a (0001)-oriented rhombohedral In2NiTe4 surface in R-3m, #166 was studied in ML-DFT (r2SCAN), where its surface formation energy equals 0.04 J m-2. Within ML-HSE06+SOC, a Ga0.8125Al0.1875As/GaAs heterostructure (substrate: Ge(110)) (remark: this method failed a lab check) is found to have a CBO (GaAs − Al0.1875Ga0.8125As) of -0.12 eV. Within ML-HSE06+SOC, a Cd0.8125Hg0.1875S/Hg0.1875Cd0.5Mg0.3125S heterostructure (substrate: MgS0.5Se0.375Te0.125(001)) (remark: this method failed a lab check) is found to have a CBO (Hg0.1875Cd0.5Mg0.3125S − Hg0.1875Cd0.8125S) of 0.35 eV. orthorhombic Co2Y3Si3 in Cmcm, #63 was studied in ML-DFT (r2SCAN), where its enthalpy of formation equals -0.73 eV/atom. a (0001)-oriented rhombohedral SiCl4 surface in R-3, #148 was studied in ML-DFT (r2SCAN), where its E_vac − E_VBM equals 8.24 eV. (SiO2)0.58(ZrO2)0.284(P2O5)0.136 glass was studied in ML-r2SCAN+rVV10 (remark: a learned potential made the glass), where its energy of formation ΔEf equals -2.98 eV/atom. a (001)-oriented monoclinic CoNbTiGe3 surface in C2, #5 was studied in ML-DFT (r2SCAN), where its surface formation energy equals 1.61 J m-2. tetragonal Au4MgCa3 in P4/mmm, #123 was studied in ML-DFT (r2SCAN), where its enthalpy of formation equals -0.74 eV/atom. Within ML-DFT (r2SCAN), rhombohedral Ir2V3Ti3 in R32, #155 is found to have a plasma energy of 2.99 eV. orthorhombic W2Ta2B in Imm2, #44 was studied in ML-DFT (r2SCAN), where its shear modulus μ equals 143 GPa. Within ML-DFT (r2SCAN), triclinic HfAs2O7 in P-1, #2 is found to have an enthalpy of formation of -2.07 eV/atom. Within ML-r2SCAN+rVV10, amorphous As8Ge18Hf74 (remark: a learned potential made the glass) is found to have a modulus of elasticity of 120 GPa. the ZrMo2–4H-SiC(000-1) interface was studied in ML-DFT (r2SCAN), where its areal energy density of the interface equals 0.51 J m-2. Within ML-r2SCAN with HSE06's shift, Si0.73Ca0.27O0.976N0.503 glass (remark: a learned potential made the glass; this method failed a lab check) is found to have an estimated E_Tauc of 5.39 eV. Within ML-DFT (r2SCAN), Li4Ti6IrAuO19 in Pc is found to have an incompressibility of 138 GPa. Within ML-r2SCAN+rVV10 with HSE06 band edges, 1L-WSSe (S side down) in contact with Zn(0001) (remark: this method failed a lab check) is found to have a ΦBn of 0.37 eV. Within ML-r2SCAN+rVV10, CuPd(110) on an aluminium diboride-type ScB2(10−11) substrate (remark: this method failed a lab check) is found to have a work of separation of 3.53 J m-2. Within ML-r2SCAN+rVV10, orthorhombic IrMnCsH6 in P212121, #19 (evaluated at temperature T = 300 K) is found to have a lattice thermal conductivity κ_pure of isotopically pure material of 1.49 W/(m K). Within ML-r2SCAN+rVV10, R-3m TlBiS2(01-12) on R3m Sb2TeSe2(0001) (remark: this method failed a lab check) is found to have a work of separation of 0.34 J m-2. Within ML-DD-r2SCANH with spin-orbit coupling, monoclinic Y2LaN3 in P2/m, #10 is found to have an estimated band gap of 0.92 eV. 1L-BiOI in contact with TaN(100) was studied in ML-r2SCAN+rVV10, where its unrelaxed interfacial cleavage energy equals 0.85 J m-2. Within ML-DFT (r2SCAN), a dilute Rh solute in tetragonal Cu in I4/mmm, #139 is found to have a heat of solution ΔH_sol from the pure element of 0.04 eV. Within ML-r2SCAN+U, orthorhombic Ni3OF5 in Pmn21, #31 (remark: without LO-TO splitting) is found to have a highest phonon wavenumber at q = 0 (without LO–TO splitting) of 687 cm^-1. monoclinic ZnMg2Cs6S9 in C2/m, #12 was studied in ML-hybrid DFT (HSE06), where its estimated band gap equals 3.00 eV. Within ML-DFT (r2SCAN), a (11-1)-oriented triclinic SnZrSc2O6 surface in P1, #1 is found to have a surface formation energy of 0.90 J m-2. Si0.63Y0.24Ca0.13O0.751N0.666 glass was studied in ML-r2SCAN with HSE06's shift (remark: a learned potential made the glass; this method failed a lab check), where its estimated E_Tauc equals 4.62 eV. A dilute Ga solute in Zn in Fm-3m was studied in ML-DFT (r2SCAN), where its heat of solution ΔH_sol from the pure element equals 0.18 eV. Within ML-DFT (r2SCAN), tetragonal Rh3TiSr2P4 in P-4m2, #115 is found to have a shear modulus μ of 51 GPa. monoclinic Na3VSiO7B in P21/m, #11 was studied in ML-r2SCAN+U and HSE06, where its static εr equals 7.2. I4/mmm K2HgO2(001) on I-42d MgGeP2(001) was studied in ML-r2SCAN+rVV10 with HSE06 band edges, where its VBO (K2HgO2 − MgGeP2) equals -0.27 eV. In0.25Ga0.75As0.3125Sb0.6875/In0.3125Al0.6875As0.1875Sb0.8125 on Zn0.375Cd0.25Mg0.375Se(001) was studied in ML-HSE06+SOC (remark: this method failed a lab check), where its CBO (In0.3125Al0.6875As0.1875Sb0.8125 − In0.25Ga0.75As0.3125Sb0.6875) equals 0.34 eV. a (100)-oriented monoclinic WMnLuKO6 surface in P21, #4 (from the bulk band edges) was studied in ML-hybrid DFT (HSE06), where its E_vac − E_VBM equals 3.59 eV.